compound & space group & system & theory & remark & result \\
\hline
Ta7V14PoAs2O56 & P21 & at 300 K & ML-r2SCAN meta-GGA & - & isotopically pure lattice thermal conductivity 1.44 W/(m K) \\
amorphous C71B25Si4 at 2.778 g/cm³ & - & - & ML-r²SCAN+rVV10 & a learned potential made the glass & formation energy 0.51 eV/atom \\
SrZnAs & No. 194 & - & ML-r2SCAN meta-GGA & - & resistivity at 300 K 76 μΩ cm \\
LiFe metallic glass (atomic ratio Li:Fe = 57:43) & - & - & ML-r2SCAN meta-GGA & a learned potential made the glass & density 3.55 g/cm³ \\